Q: What does ML-DFT (r2SCAN) give for a (100)-oriented surface of Ba2ScAlSnO3 (space group P4/nmm)?
A: The electron work function is 2.41 eV.

Task: estimate the ML-DFT (r2SCAN) result for the (11-23) surface of Ba6CaY21Ir (space group R-3m).
Answer: electron work function 2.77 eV

Q: What does ML-DFT (r2SCAN) give for the (121) surface of LaAl2 (space group Imma)?
A: The electron work function is 3.44 eV.

Q: What does ML-r2SCAN+rVV10 give for a (0001)-oriented surface of Ga2N2S5 (space group P-3m1)?
A: The electron work function is 5.42 eV.

Task: estimate the ML-DFT (r2SCAN) result for a (130)-oriented surface of Ba11SiGeAu7 (space group Cmc21).
Answer: electron work function 2.31 eV

Task: estimate the ML-DFT (r2SCAN) result for a (110)-oriented surface of Mg2Ir5AsB2 (space group P4/mbm).
Answer: electron work function 4.58 eV

Q: What does ML-DFT (r2SCAN) give for a (001)-oriented surface of Ca2Ta (space group Pnma)?
A: The electron work function is 2.77 eV.

Q: What does ML-DFT (r2SCAN) give for a (10-11)-oriented surface of Sc2TiO (space group P63/mmc)?
A: The electron work function is 3.35 eV.